{"compound": "InAs1−xPx (x = 0.75)/InxAl1−xP (x = 0.5625) heterojunction, coherently strained to (001)-oriented InP", "method": "ML-HSE06 + SOC", "remark": "this method failed a lab check", "barrier height for electrons going from InAs0.25P0.75 to In0.5625Al0.4375P [eV]": 0.5}
{"compound": "Al0.875Ga0.125As0.625Sb0.375/In0.375Al0.625As0.5Sb0.5 heterojunction, coherently strained to (110)-oriented InAs0.75P0.25", "method": "ML-HSE06 + SOC", "remark": "this method failed a lab check", "barrier height for electrons going from Al0.875Ga0.125As0.625Sb0.375 to In0.375Al0.625As0.5Sb0.5 [eV]": 0.0}
{"compound": "MgS/Al0.125Ga0.875As0.6875Sb0.3125 heterojunction, coherently strained to (110)-oriented InP", "method": "ML-HSE06 + SOC", "remark": "this method failed a lab check", "barrier height for electrons going from MgS to Al0.125Ga0.875As0.6875Sb0.3125 [eV]": -0.6}
{"compound": "ZnxCd1−xSe (x = 0.3125)/In0.5Al0.125Ga0.375As heterojunction, coherently strained to (001)-oriented Zn0.0625Cd0.9375Se", "method": "ML-HSE06 + SOC", "remark": "this method failed a lab check", "barrier height for electrons going from Zn0.3125Cd0.6875Se to In0.5Al0.125Ga0.375As [eV]": -0.1}
{"compound": "In0.6875Al0.125Ga0.1875As0.875Sb0.125/InxGa1−xAs (x = 0.875) heterojunction, coherently strained to (001)-oriented Zn0.625Cd0.375Se", "method": "ML-HSE06 + SOC", "remark": "this method failed a lab check", "barrier height for electrons going from In0.6875Al0.125Ga0.1875As0.875Sb0.125 to In0.875Ga0.125As [eV]": -0.2}
{"compound": "AlAs1−xSbx (x = 0.9375)/InxGa1−xAs (x = 0.5) heterojunction, coherently strained to (001)-oriented InAs0.8125Sb0.1875", "method": "ML-HSE06 + SOC", "remark": "this method failed a lab check", "barrier height for electrons going from AlAs0.0625Sb0.9375 to In0.5Ga0.5As [eV]": -1.4}
{"compound": "InxGa1−xSb (x = 0.0625)/InxGa1−xSb (x = 0.1875) heterojunction, coherently strained to (001)-oriented InP", "method": "ML-HSE06 + SOC", "remark": "this method failed a lab check", "barrier height for electrons going from In0.0625Ga0.9375Sb to In0.1875Ga0.8125Sb [eV]": -0.1}
{"compound": "GaSb/In0.125Al0.875As0.1875Sb0.8125 heterojunction, coherently strained to (001)-oriented InP", "method": "ML-HSE06 + SOC", "remark": "this method failed a lab check", "barrier height for electrons going from GaSb to In0.125Al0.875As0.1875Sb0.8125 [eV]": -0.1}
{"compound": "In0.75Ga0.25As0.4375P0.5625/InP heterojunction, coherently strained to (110)-oriented ZnTe", "method": "ML-HSE06 + SOC", "remark": "this method failed a lab check", "barrier height for electrons going from In0.75Ga0.25As0.4375P0.5625 to InP [eV]": 0.2}
{"compound": "In0.6875Al0.1875Ga0.125As/Si1−xGex (x = 0.34375) heterojunction, coherently strained to (001)-oriented Si0.03Ge0.97", "method": "ML-HSE06 + SOC", "remark": "this method failed a lab check", "barrier height for electrons going from In0.6875Al0.1875Ga0.125As to Si0.65625Ge0.34375 [eV]": -0.1}
{"compound": "ZnO/InxAl1−xN (x = 0.375) heterojunction, coherently strained to (10−10)-oriented ZnO", "method": "ML-HSE06 + SOC", "remark": "this method failed a lab check", "barrier height for electrons going from ZnO to In0.375Al0.625N [eV]": 0.0}
{"compound": "Mg0.3125Cd0.125Zn0.5625O/AlxGa1−xN (x = 0.5) heterojunction, coherently strained to (10−10)-oriented In0.125Al0.875N", "method": "ML-HSE06 + SOC", "remark": "this method failed a lab check", "barrier height for electrons going from Mg0.3125Cd0.125Zn0.5625O to Al0.5Ga0.5N [eV]": 0.9}
{"compound": "GaN/InxGa1−xN (x = 0.375) heterojunction, coherently strained to (10−10)-oriented AlN", "method": "ML-HSE06 + SOC", "remark": "this method failed a lab check", "barrier height for electrons going from GaN to In0.375Ga0.625N [eV]": -1.0}
{"compound": "AlAs/AlAs1−xPx (x = 0.875) heterojunction, coherently strained to (001)-oriented GaP", "method": "ML-HSE06 + SOC", "remark": "this method failed a lab check", "barrier height for electrons going from AlAs to AlAs0.125P0.875 [eV]": -0.1}
{"compound": "GaAs1−xSbx (x = 0.4375)/In0.6875Al0.1875Ga0.125As heterojunction, coherently strained to (110)-oriented InAs0.25P0.75", "method": "ML-HSE06 + SOC", "remark": "this method failed a lab check", "barrier height for electrons going from GaAs0.5625Sb0.4375 to In0.6875Al0.1875Ga0.125As [eV]": -0.2}
{"compound": "InxGa1−xAs (x = 0.3125)/GaAs1−xPx (x = 0.5625) heterojunction, coherently strained to (001)-oriented GaAs", "method": "ML-HSE06 + SOC", "remark": "this method failed a lab check", "barrier height for electrons going from In0.3125Ga0.6875As to GaAs0.4375P0.5625 [eV]": 0.6}
{"compound": "In0.9375Ga0.0625As/InAs0.5P0.5 on InAs0.3125P0.6875(110)", "method": "ML-HSE06 + SOC", "remark": "this method failed a lab check", "barrier height for electrons going from In0.9375Ga0.0625As to InAs0.5P0.5 [eV]": 0.2}
{"compound": "InxGa1−xN (x = 0.125)/AlxGa1−xN (x = 0.625) heterojunction, coherently strained to (10−10)-oriented GaN", "method": "ML-HSE06 + SOC", "remark": "this method failed a lab check", "barrier height for electrons going from In0.125Ga0.875N to Al0.625Ga0.375N [eV]": 0.9}
{"compound": "CdS1−xSex (x = 0.1875)/AlAs1−xSbx (x = 0.6875) heterojunction, coherently strained to (001)-oriented GaSb", "method": "ML-HSE06 + SOC", "remark": "this method failed a lab check", "barrier height for electrons going from CdS0.8125Se0.1875 to AlAs0.3125Sb0.6875 [eV]": 1.0}
{"compound": "InAs/AlxGa1−xAs (x = 0.4375) heterojunction, coherently strained to (110)-oriented In0.55Ga0.45As", "method": "ML-HSE06 + SOC", "remark": "this method failed a lab check", "barrier height for electrons going from InAs to Al0.4375Ga0.5625As [eV]": 0.5}
{"compound": "MgS1−xTex (x = 0.5625)/AlSb heterojunction, coherently strained to (001)-oriented GaSb", "method": "ML-HSE06 + SOC", "remark": "this method failed a lab check", "barrier height for electrons going from MgS0.4375Te0.5625 to AlSb [eV]": 0.1}
{"compound": "Al0.875Ga0.125Sb/In0.1875Al0.8125As0.75Sb0.25 on InP(001)", "method": "ML-HSE06 + SOC", "remark": "this method failed a lab check", "barrier height for electrons going from Al0.875Ga0.125Sb to In0.1875Al0.8125As0.75Sb0.25 [eV]": 0.0}
{"compound": "In0.375Ga0.625As0.8125Sb0.1875/In0.1875Ga0.8125As0.25Sb0.75 heterojunction, coherently strained to (110)-oriented In0.9375Ga0.0625P", "method": "ML-HSE06 + SOC", "remark": "this method failed a lab check", "barrier height for electrons going from In0.375Ga0.625As0.8125Sb0.1875 to In0.1875Ga0.8125As0.25Sb0.75 [eV]": 0.4}
{"compound": "InxGa1−xSb (x = 0.25)/CdxMg1−xS (x = 0.3125) heterojunction, coherently strained to (001)-oriented In0.125Al0.875Sb", "method": "ML-HSE06 + SOC", "remark": "this method failed a lab check", "barrier height for electrons going from In0.25Ga0.75Sb to Cd0.3125Mg0.6875S [eV]": 0.1}
{"compound": "InxGa1−xAs (x = 0.4375)/In0.25Al0.6875Ga0.0625P heterojunction, coherently strained to (001)-oriented GaAs", "method": "ML-HSE06 + SOC", "remark": "this method failed a lab check", "barrier height for electrons going from In0.4375Ga0.5625As to In0.25Al0.6875Ga0.0625P [eV]": 0.3}
{"compound": "InxGa1−xP (x = 0.6875)/In0.5625Al0.1875Ga0.25As heterojunction, coherently strained to (001)-oriented In0.05Ga0.95As", "method": "ML-HSE06 + SOC", "remark": "this method failed a lab check", "barrier height for electrons going from In0.6875Ga0.3125P to In0.5625Al0.1875Ga0.25As [eV]": -0.2}
{"compound": "In0.875Ga0.125As/In0.5Ga0.5As0.3125Sb0.6875 on InP(001)", "method": "ML-HSE06 + SOC", "remark": "this method failed a lab check", "barrier height for electrons going from In0.875Ga0.125As to In0.5Ga0.5As0.3125Sb0.6875 [eV]": 0.6}
{"compound": "Si0.71875Ge0.15625Sn0.125/Sn1−xAsx (x = 0.25) heterojunction, coherently strained to (001)-oriented Si0.9375Sn0.0625", "method": "ML-HSE06 + SOC", "remark": "this method failed a lab check", "barrier height for electrons going from Si0.71875Ge0.15625Sn0.125 to Sn0.75As0.25 [eV]": 0.0}
{"compound": "Ge1−xSnx (x = 0.125)/ZnS0.125Se0.625Te0.25 heterojunction, coherently strained to (001)-oriented Si0.65625Ge0.34375", "method": "ML-HSE06 + SOC", "remark": "this method failed a lab check", "barrier height for electrons going from Ge0.875Sn0.125 to ZnS0.125Se0.625Te0.25 [eV]": 0.2}
{"compound": "GaAs/In0.5625Al0.125Ga0.3125P heterojunction, coherently strained to (001)-oriented GaAs", "method": "ML-HSE06 + SOC", "remark": "this method failed a lab check", "barrier height for electrons going from GaAs to In0.5625Al0.125Ga0.3125P [eV]": 0.2}
{"compound": "In0.8125Ga0.1875As0.1875P0.6875Sb0.125/GaAs heterojunction, coherently strained to (001)-oriented InP", "method": "ML-HSE06 + SOC", "remark": "this method failed a lab check", "barrier height for electrons going from In0.8125Ga0.1875As0.1875P0.6875Sb0.125 to GaAs [eV]": 0.0}
{"compound": "MgS1−xSex (x = 0.6875)/AlxGa1−xAs (x = 0.625) heterojunction, coherently strained to (001)-oriented ZnS0.1875Se0.8125", "method": "ML-HSE06 + SOC", "remark": "this method failed a lab check", "barrier height for electrons going from MgS0.3125Se0.6875 to Al0.625Ga0.375As [eV]": 0.0}